Formula; Symmetry; Theory; Imaginary part of the interband dielectric function at 3 eV
Ir3Zn2Ga; Cmmm; ML-r²SCAN; 12.5
YTc6In5; Cmmm; ML-r²SCAN; 17.7
La2Co4GaSi; P-3m1; ML-r²SCAN; 10.1
Ta3Nb6AlCo2; Pmm2; ML-r²SCAN; 19.3
SrCa2Au; Cmcm; ML-r2SCAN+rVV10; 2.20
CaHf2Ir3; P4/mmm; ML-r²SCAN; 9.7
SrTa3Se6; P63/mcm; ML-r2SCAN+rVV10; 7.63
HfTa2Mo; Amm2; ML-r²SCAN; 17.7
Hf3Au7Ge4; C2/m; ML-r²SCAN; 17.6
Gd3Zn2FeSn3; P-62m; ML-r²SCAN; 16.5
Ba3Ca6Al2Pt6; R3; ML-r²SCAN; 6.93
Y2NiTiGa4; Amm2; ML-r²SCAN; 13.4